Estimates for ideal, clean interfaces

ML-predicted r2SCAN+rVV10 gives Ag₂SO₄(001)/ZnGa₂O₄(111) a work of separation of 1.59 J/m².

ML-predicted r2SCAN+rVV10 predicts that the interface between Pb(111) and CaZrO₃(001) (remark: this method failed a lab check: a work of adhesion's change between two substrates) has a work of separation of 0.53 J/m².

ML-predicted r2SCAN+rVV10 gives AgScSe₂(0001)/Sr₃GaN₃(0001) a work of separation of 1.46 J/m².

ML-predicted r2SCAN+rVV10 predicts that Sr(111) on N-ended Ta2N(11−21) (ε-Fe2N structure) (remark: this method has passed no lab check, and failed one on pairs that react) has a work of separation of 1.64 J/m².

ML-predicted r2SCAN+rVV10 gives Ti₂GaN(0001)/Au(100) a work of separation of 4.51 J/m².

ML-predicted r2SCAN+rVV10 predicts that hexagonal Co(101̄0)/V₃Ge(100) has a work of separation of 4.08 J/m².

ML-predicted r2SCAN+rVV10 predicts that Sc₃InN(110)/Li(110) has a work of separation of 1.58 J/m².

ML-predicted r2SCAN+rVV10 predicts that TiSb₂(101)/AlAs(110) (remark: this method failed a lab check: work of separation) has a work of separation of 0.99 J/m².

ML-predicted r2SCAN+rVV10 predicts that NbSe₃(101̄)/MoP(101̄0) has a work of separation of 0.41 J/m².

ML-predicted r2SCAN+rVV10 gives Yb(111)/Sn(101) a work of separation of 1.84 J/m².

ML-predicted r2SCAN+rVV10 predicts that Hf₅Si₃(101̄1)/Ti₆Ge₅(011) has a work of separation of 4.1 J/m².

ML-predicted r2SCAN+rVV10 predicts that I-42d ZnSiAs2(101) on I-42d CuGaSe2(101) has a work of separation of 0.65 J/m².

ML-predicted r2SCAN+rVV10 gives Pm-3m SrMg(100) on Fddd TiSi2(111) a work of separation of 1.86 J/m².

ML-predicted r2SCAN+rVV10 gives NdOBr(001)/ZnFe₂O₄(100) a work of separation of 1.07 J/m².

ML-predicted r2SCAN+rVV10 predicts that TaB(010)/NbRu(110) has a work of separation of 5.74 J/m².

ML-predicted r2SCAN+rVV10 gives LaNi₂(110)/KSmS₂(101̄4) (remark: this method failed a lab check: work of separation) a work of separation of 1.25 J/m².

ML-predicted r2SCAN+rVV10 gives I4/mcm TiSb2(101) on P63/mmc Ti(10-10) a work of separation of 3.25 J/m².

ML-predicted r2SCAN+rVV10 gives Au(110)/ScPt₃(110) a work of separation of 3.77 J/m².

ML-predicted r2SCAN+rVV10 gives P63/mmc Cr2AlC(10-10) on I41/amd NbBO4(100) (remark: this method failed a lab check: work of separation) a work of separation of 1.15 J/m².

ML-predicted r2SCAN+rVV10 predicts that the interface between Ta(110) and RuO₂(101) (remark: this method has passed no lab check, and failed one on pairs that react) has a work of separation of 5.16 J/m².

ML-predicted r2SCAN+rVV10 gives I4/mmm La2BiO2(103) on P6222 NbSi2(0001) a work of separation of 1.71 J/m².

ML-predicted r2SCAN+rVV10 predicts that the interface between TiAl(101) and Ta-terminated tungsten carbide-type TaN(101̄2) (remark: this method has passed no lab check, and failed one on pairs that react) has a work of separation of 3.56 J/m².

ML-predicted r2SCAN+rVV10 predicts that Ti₂N(110)/Hf₂N₂S(0001) (remark: this method failed a lab check: work of separation) has a work of separation of 3 J/m².

ML-predicted r2SCAN+rVV10 gives V(100)/Ga₄GeO₈(201̄) (remark: this method failed a lab check: work of separation) a work of separation of 1.48 J/m².

ML-predicted r2SCAN+rVV10 gives R-3m HgIn(10-14) on I-42m Ag2BaGeS4(110) (remark: this method failed a lab check: work of separation) a work of separation of 1.05 J/m².

ML-predicted r2SCAN+rVV10 gives Na₂O(110)/cubic GaN(110) a work of separation of 1.51 J/m².

ML-predicted r2SCAN+rVV10 predicts that TiN(100)/Cu₃VS₄(100) (remark: this method failed a lab check: work of separation) has a work of separation of 1.04 J/m².

ML-predicted r2SCAN+rVV10 gives Pnma PtSi(100) on Pm-3m MgAu(111) a work of separation of 2.36 J/m².

ML-predicted r2SCAN+rVV10 predicts that NdS(100)/Ba₃P₂O₈(0001) (remark: this method failed a lab check: work of separation) has a work of separation of 0.5 J/m².

ML-predicted r2SCAN+rVV10 predicts that ZnSiAs₂(110)/MgAl₂Se₄(0001) has a work of separation of 0.18 J/m².

ML-predicted r2SCAN+rVV10 gives P63/mcm Hf5Al3N(10-10) on Pm-3m TbMg(100) a work of separation of 2.55 J/m².

ML-predicted r2SCAN+rVV10 predicts that TaRu(101)/RbNdO₂(101̄4) (remark: this method failed a lab check: work of separation) has a work of separation of 1.24 J/m².